Machine-learning estimates, not calculations

Crystal, Symmetry, System, Method, Result
4H-SiC, "P63mc, No. 186", Si-site In paired with Si-site Ge (InSi–GeSi), estimated HSE06, "pair binding energy ((Ge_Si–In_Si)^{-} formed from Ge_Si^{0} + In_Si^{-}, positive = bound) -0.1 eV"
2H-MoS2, P63/mmc, Sr on Mo's site next to Zr on Mo's site, ML-HSE06, "pair binding energy (EF at the VBM, positive = bound) 1.08 eV"
HfZrO4, Pc, "Fe on Hf's site next to In on Zr's site, an ordered alloy", surrogate HSE06, "pair binding energy ((Fe_Hf–In_Zr)^{2-} formed from Fe_Hf^{-} + In_Zr^{-}, positive = bound) -0.08 eV"
monoclinic HfO2, "P21/c, No. 14", Ni in an interstitial position paired with H in an interstitial position (Ni_i–H_i), ML-predicted HSE06, "pair binding energy ((H_i–Ni_i)^{2+} formed from H_i^{+} + Ni_i^{+}, positive = bound) -0.12 eV"
ZB GaAs, -, Ga-site Ta paired with Ga-site Sn (TaGa–SnGa), ML-predicted HSE06, "pair binding energy ((Sn_Ga–Ta_Ga)^{3+} formed from Sn_Ga^{+} + Ta_Ga^{2+}, positive = bound) -0.56 eV"
zinc-blende InP, F-43m, interstitial Be next to interstitial Ni, estimated HSE06, "pair binding energy (neutral defects, positive = bound) 0.45 eV"
rutile (TiO2), -, O self-interstitial paired with Ti-site In (O_i–In_Ti), surrogate HSE06, "pair binding energy (Fermi level at the host's own trapped hole's level, positive = bound) 0.2 eV"
c-BN, -, B-site La paired with B-site As (LaB–AsB), ML-predicted HSE06, "pair binding energy ((As_B–La_B)^{2+} formed from As_B^{2+} + La_B^{0}, positive = bound) 0.24 eV"
wurtzite AlN, P63mc, N on Al's site next to P on Al's site, ML-estimated HSE06, "pair binding energy (EF at midgap, positive = bound) 1.81 eV"
α-quartz GeO2, P3121, Cl on O's site next to N on O's site, ML-HSE06, "pair binding energy ((Cl_O–N_O)^{3+} formed from Cl_O^{+} + N_O^{2+}, positive = bound) -1.14 eV"
hexagonal La2O3, "P-3m1, No. 164", La-site Sc paired with O-site N (ScLa–NO), ML-estimated HSE06, "pair binding energy ((N_O–Sc_La)^{-} formed from N_O^{-} + Sc_La^{0}, positive = bound) 0.13 eV"
α-quartz SiO2, P3221, Be on Si's site next to interstitial O, ML-HSE06, "pair binding energy ((Be_Si–O_i)^{4-} formed from Be_Si^{2-} + O_i^{2-}, positive = bound) -2.61 eV"
beta-Si3N4, "P63/m, No. 176", Si-site Sn paired with Si-site As (SnSi–AsSi), estimated HSE06, "pair binding energy (EF at midgap, positive = bound) 0.05 eV"
wurtzite GaN, "P63mc, No. 186", Ga-site Si paired with Ga-site La (SiGa–LaGa), ML-estimated HSE06, "pair binding energy ((La_Ga–Si_Ga)^{+} formed from La_Ga^{0} + Si_Ga^{+}, positive = bound) 0.21 eV"
monoclinic ZrO2, P21/c, Sc on Zr's site next to interstitial Cl, ML-predicted HSE06, "pair binding energy ((Sc_Zr–Cl_i)^{+} formed from Sc_Zr^{0} + Cl_i^{+}, positive = bound) 0.9 eV"
diamond-cubic Ge, "Fd-3m, No. 227", vanadium in an interstitial position paired with a substitutional Sn impurity, ML-predicted HSE06, "pair binding energy (neutral defects, positive = bound) 0.08 eV"
zinc-blende SiGe, F-43m, "F on Si's site next to P on Ge's site, an ordered alloy", surrogate HSE06, "pair binding energy ((F_Si–P_Ge)^{-} formed from F_Si^{-} + P_Ge^{+} + e⁻, positive = bound) 1.48 eV"
ZnGaInO4, "P2/m, No. 10", "Be in an interstitial position paired with Ga-site P (Be_i–P_Ga), ordered alloy phase", ML-estimated HSE06, "pair binding energy ((P_Ga–Be_i)^{2+} formed from P_Ga^{0} + Be_i^{2+}, positive = bound) 0.72 eV"
rutile SnO2, P42/mnm, interstitial Cr next to interstitial H, estimated HSE06, "pair binding energy (EF at midgap, positive = bound) -0.57 eV"
monoclinic Ga2O3, -, Co in an interstitial position paired with O-site Se (Co_i–Se_O), ML-estimated HSE06, "pair binding energy (neutral defects, positive = bound) 0 eV"
bixbyite In2O3, Ia-3, P on O's site next to Y on In's site, estimated HSE06, "pair binding energy ((P_O–Y_In)^{3+} formed from P_O^{3+} + Y_In^{0}, positive = bound) 0.09 eV"
alpha-Al2O3, R-3c, Cl on O's site next to interstitial O, ML-estimated HSE06, "pair binding energy (neutral defects, positive = bound) 4.41 eV"
diamond cubic Si, Fd-3m, Al on Si's site next to interstitial N, ML-estimated HSE06, "pair binding energy (neutral defects, positive = bound) 1.64 eV"
CuAu-I ordered InGaAs2, P-4m2, "Ge on In's site next to Na on In's site, an ordered alloy", ML-HSE06, "pair binding energy (neutral defects, positive = bound) 1.05 eV"
2H-WS2, -, Be in an interstitial position paired with W-site Ta (Be_i–Ta_W), estimated HSE06, "pair binding energy (EF at the CBM, positive = bound) 0.11 eV"
cubic diamond (C), -, Li in an interstitial position paired with a substitutional S impurity (Li_i–S_C), surrogate HSE06, "pair binding energy ((S_C–Li_i)^{+} formed from S_C^{0} + Li_i^{+}, positive = bound) 1.78 eV"
wurtzite ZnO, "P63mc, No. 186", Li in an interstitial position paired with O-site As (Li_i–As_O), ML-predicted HSE06, "pair binding energy ((As_O–Li_i)^{0} formed from As_O^{-} + Li_i^{+}, positive = bound) 0.81 eV"
cubic ZnSe, -, Zn-site vacancy paired with Zn-site Si (VZn–SiZn), ML-HSE06, "pair binding energy (neutral defects, positive = bound) 4.44 eV"
cubic Sc2O3, "Ia-3, No. 206", Na in an interstitial position paired with O-site P (Na_i–P_O), ML-HSE06, "pair binding energy (neutral defects, positive = bound) 3.46 eV"
zinc-blende ZnS, "F-43m, No. 216", F in an interstitial position paired with F in an interstitial position (F_i–F_i), ML-HSE06, "pair binding energy ((F_i–F_i)^{0} formed from F_i^{0} + F_i^{0}, positive = bound) 1.29 eV"
zircon (ZrSiO4), -, Si-site Re paired with Si-site P (ReSi–PSi), surrogate HSE06, "pair binding energy (EF at the VBM, positive = bound) -0.83 eV"
2H-WSe2, -, W-site Sc paired with W-site Ga (ScW–GaW), ML-estimated HSE06, "pair binding energy (EF at the CBM, positive = bound) -1.67 eV"